Approximate values from a learned model (not first-principles results)

We ran ML-HSE06 on monoclinic RbSrCdCl5 (space group C2/c, monoclinic) and found that its estimated direct band gap with SOC is 5.44 eV.